{"formula": "rhombohedral SrHgO2", "sg": "R-3m, no. 166", "case": "point defect Rb_Sr", "xc": "ML-r²SCAN, against HSE06's band edges", "depth of the defect's deepest level from the nearer band edge [eV]": 0.87}
{"formula": "Na2SO3", "sg": "P-3", "xc": "ML-r2SCAN", "m_dh* [m_0]": 9.4}
{"formula": "triclinic MgVF6", "sg": "P-1, no. 2", "xc": "ML-r²SCAN+U", "vibrational contribution to the free energy at 1000 K [meV/atom]": -247}
{"formula": "Li3CuBr4", "sg": "I-42m", "xc": "ML-r²SCAN+rVV10", "formation enthalpy with spin-orbit coupling [eV atom⁻¹]": -1.38}